Surrogate-model predictions

Formula, Space group, System, Functional, Result
zinc-blende InP, F-43m, first-neighbour pair formed by the Zn-on-In substitution and substitutional Y on the In site, estimated HSE06, equilibrium binding energy at the conduction band's bottom 0.02 eV
alpha-quartz SiO2, P3221, 1NN complex of the P_Si substitutional defect with the Be_i defect, ML-predicted HSE06, binding energy of the pair in charge state -1 1.2 eV
hexagonal La2O3, -, Mg_La-V_O complex, ML-HSE06, Fermi-level-dependent binding energy at the conduction band's bottom -0.15 eV
monoclinic HfO2, P21/c, Ag on Hf's site next to interstitial O, ML-estimated HSE06, "energy lowering upon pairing, Ag_Hf(-2) + O_i(0) → Ag_Hf–O_i(-2) 0.79 eV"